# Surrogate-model predictions (not calculations)

(100) Rb4Mg3GeI12 surface (P2/c) | ML-r²SCAN+rVV10 | specific surface energy: 0.20 J m-2
(111) Li5MgAlSi surface (C222) | ML-r2SCAN | specific surface energy: 0.66 J m-2